# Values estimated by a neural network for real and hypothetical materials

AlInO6Te (space group P312), 300 K
functional: ML-r2SCAN+U
50% quantile of the κL-weighted phonon frequency distribution: 80 cm^-1

ScNb2Ge (space group Cmcm)
functional: ML-r2SCAN meta-GGA
optical reflectivity R at 633 nm: 56 %